Machine-learning estimates, not calculations

Task: estimate the ML-r2SCAN+rVV10 result for a Ti5Al2C3(0001) (R-3m)/HoS(100) (Fm-3m) junction.
Answer: work of separation 2.28 J/m²

Task: estimate the ML-r2SCAN+rVV10 result for a Co(0001) (P63/mmc)/Sr3P2O8(0001) (R-3m) junction (remark: this method failed a lab check: work of separation).
Answer: work of separation 0.52 J/m²

Q: What does ML-r2SCAN+rVV10 give for a CuAl2(101) (I4/mcm)/AlNbO4(001) (C2/m) junction (remark: this method failed a lab check: work of separation)?
A: The work of separation is 0.83 J/m².

Task: estimate the ML-r2SCAN+rVV10 result for I41md NbP(001) on I4/mmm Sr4As2O(001) (remark: this method failed a lab check: work of separation).
Answer: work of separation 1.4 J/m²

Task: estimate the ML-r2SCAN+rVV10 result for a Pd2Si(0001) (P-62m)/V2O5(001) (P21/m) junction (remark: this method failed a lab check: work of separation).
Answer: work of separation 1.17 J/m²

Task: estimate the ML-r2SCAN+rVV10 result for a SrCaGe(001) (Pnma)/YTaO4(001) (P2/c) junction.
Answer: work of separation 0.96 J/m²

Q: What does ML-r2SCAN+rVV10 give for a Cs2HgO2(101) (I4/mmm)/Nb2O5(001) (C2/c) junction?
A: The work of separation is 0.28 J/m².

Task: estimate the ML-r2SCAN+rVV10 result for Fm-3m LaS(100) on Pm-3m TiIr3(100).
Answer: work of separation 2.78 J/m²